All values below are estimates from a machine-learned model of what the named method would give, not calculations or measurements. Some random noise has been added.

For Pd(001) on SnO<sub>2</sub>(110) with magnesium impurities at 5.8e14 cm⁻² trapped beneath the film (remark: not checked against measurements), the work of adhesion (energy per area to part the interface into relaxed surfaces, leaving the impurity where the energy is lower) at the ML-DFT-r2SCAN level of theory is 1.8 J/m2.
Within the ML-DFT-HSE06 approximation, the association energy for neutral pair from neutral constituents (positive = bound) for a tungsten interstitial complexed with a substitutional molybdenum dopant in Ge takes the value 2.3 eV.
In this work, the E_bind (neutral defects, positive means attraction) for the As_Al–Va_N pair in wurtzite AlN at the ML-DFT-HSE06 level is about 1.9 eV.
Entry for an interface holding an amount of magnesium equivalent to 0.54 ML between TiN(001) and RuSi(110) (remark: not checked against measurements): ML-DFT-r2SCAN relaxed work of adhesion = 1.18 J/m2.
The ML-DFT-HSE06 prediction for the binding energy (positive if they attract) (between neutral defects) of the Re-Cu pair (ReSi–CuSi) in alpha-quartz silicon(IV) oxide (P3_221, No. 154) is 3.8 eV.
